Values estimated by a neural network for materials that may not exist.

ML-r²SCAN run on Sr3Al8P12O45 [P-1] finished: hole effective mass = 12.6 m₀
ML-r2SCAN+U and HSE06 run on MnSnVO6 (manganese tin vanadium oxide) [P312] finished: ε∞ = 6.42